formula; space group; case; functional; remark; ionization energy [eV]
cubic Ba3ZrSe4; P-43m, #215; (100)-oriented surface, from the bulk band edges; ML-r²SCAN; -; 2.60
K2Mo4O13; P-1; (2-21) surface, from the bulk band edges; ML-r²SCAN; -; 7.44
tetragonal Tl2InTaS5; I4/mmm, #139; (105)-oriented surface, from the bulk band edges; ML-r²SCAN+rVV10; -; 5.54
trigonal BeHgSe2; P3m1, #156; (01-12)-oriented surface, from the bulk band edges; ML-r²SCAN+rVV10; -; 5.50
rhombohedral Cu3Mg2AsO6; R-3c, #167; (01-12)-oriented surface, from the bulk band edges; ML-r²SCAN; -; 4.85
orthorhombic CdCu8Sn3Te4S8; Cmc2_1, #36; (100)-oriented surface, from the bulk band edges; ML-r²SCAN+rVV10; -; 5.02
Zn2AuInO4; R-3m; (01-18) surface, from the bulk band edges; ML-r²SCAN; -; 4.77
La2WO6; C2/c; (001) surface, from the bulk band edges; ML-r²SCAN; -; 5.82
monoclinic NaLaNiWO6; P2_1/m, #11; (100)-oriented surface, from the bulk band edges; ML-r²SCAN+U; -; 6.46
triclinic C11H10Cl2CuIN2Te2; P-1, #2; (121)-oriented surface, from the bulk band edges; ML-HSE; -; 5.21
MgSb4Se7; C2/m; (10-1) surface, from the bulk band edges; ML-r²SCAN+rVV10; -; 4.83
orthorhombic Bi2S3; Pnma, #62; (101)-oriented surface, from the bulk band edges; ML-r²SCAN+rVV10; -; 6.26
cubic Ba3AcP3; P2_13, #198; (210)-oriented surface, from the bulk band edges; ML-HSE; -; 3.06
Ga2SbS4; P4/nnc; (210) surface, from the bulk band edges; ML-HSE; -; 6.42
rhombohedral B2OS2; R3m, #160; (11-20)-oriented surface, from the bulk band edges; ML-r²SCAN; -; 6.56
rhombohedral Cd3Al3P5; R-3c, #167; (0001)-oriented surface, from the bulk band edges; ML-HSE; -; 4.86
Sr2MgMoO6; Fm-3m; (111) surface, from the bulk band edges; ML-HSE; -; 4.94
rhombohedral KPoSbPb2Br6; R3, #146; (11-20)-oriented surface, from the bulk band edges; ML-HSE; -; 5.85
tetragonal ordered AlAs0.5P0.5; P-4m2, #115; (112)-oriented surface, from the bulk band edges; ML-r²SCAN+rVV10; -; 5.74
Ho(OH)2Cl; P21/m; (10-1) surface, from the bulk band edges; ML-HSE; 4f levels left out; 7.62
tetragonal AcLa7Cu8Se16; I4/m, #87; (231)-oriented surface, from the bulk band edges; ML-r²SCAN+rVV10; -; 4.78
orthorhombic ZnSO4; Cmcm, #63; (110)-oriented surface, from the bulk band edges; ML-HSE; -; 9.92
rhombohedral Y2BiIrTe6; R-3, #148; (11-20)-oriented surface, from the bulk band edges; ML-r²SCAN; -; 5.14
Ca2FeO3F; P4/nmm; (100) surface, from the bulk band edges; ML-r²SCAN+U; -; 4.44
Bi2Pd(TeO3)4; P21/c; (100) surface, from the bulk band edges; ML-HSE; -; 6.76
orthorhombic Mg2OS; Pmmn, #59; (100)-oriented surface, from the bulk band edges; ML-r²SCAN; -; 5.37
monoclinic K2MgHfS4; P2/m, #10; (111)-oriented surface, from the bulk band edges; ML-r²SCAN; -; 4.72
cubic BaSrGaSbO6; F-43m, #216; (100)-oriented surface, from the bulk band edges; ML-HSE; -; 5.63
orthorhombic NaLiGa2Cl8; Imm2, #44; (011)-oriented surface, from the bulk band edges; ML-HSE; -; 8.85
monoclinic Sr2Cd(FeO3)2; C2/m, #12; (100)-oriented surface, from the bulk band edges; ML-r²SCAN; -; 4.67
orthorhombic Rb16Hg7ZnF32; Pmmm, #47; (001)-oriented surface, from the bulk band edges; ML-r²SCAN; -; 5.23
monoclinic CsSc13Ti6S32; P2/m, #10; (001)-oriented surface, from the bulk band edges; ML-r²SCAN+rVV10; -; 4.60